Estimated by a model fitted to DFT

At the ML-estimated r2SCAN+rVV10 level, P4/mbm Nb3Si2(100) on C2/m Ta2Te3(20-1) shows a work of separation of 1.6 J/m².

According to ML-estimated r2SCAN+rVV10, CoS$_{2}$(100) (Pa$\bar{3}$) on top of SrO(100) (Fm$\bar{3}$m) (remark: this method failed a lab check: work of separation) has a work of separation of 0.7 J/m².

At the ML-estimated r2SCAN+rVV10 level, Cd(0001) (P6$_{3}$/mmc) on top of Ag$_{2}$SeO$_{4}$(001) (Fddd) (remark: this method failed a lab check: work of separation) shows a work of separation of 0.9 J/m².

At the ML-estimated r2SCAN+rVV10 level, Pm-3n Nb3Te(111) on P63/mmc SrAgP(0001) (remark: this method failed a lab check: work of separation) shows a work of separation of 2.5 J/m².

According to ML-estimated r2SCAN+rVV10, P63/mmc Mg(0001) on Fm-3m Li3Sb(111) (remark: this method failed a lab check: work of separation) has a work of separation of 0.6 J/m².

According to ML-estimated r2SCAN+rVV10, YSi(001) (Cmcm) on top of Sr$_{2}$Nb$_{5}$O$_{9}$(001) (P4/mmm) has a work of separation of 1.4 J/m².

According to ML-estimated r2SCAN+rVV10, BaB$_{2}$Se$_{6}$(001) (Cmce) on top of TlInSe$_{2}$(110) (I4/mcm) has a work of separation of 0.3 J/m².

At the ML-estimated r2SCAN+rVV10 level, ThN(111) (Fm$\bar{3}$m) on top of CaIn$_{2}$P$_{2}$(0001) (P6$_{3}$/mmc) (remark: this method failed a lab check: work of separation) shows a work of separation of 2 J/m².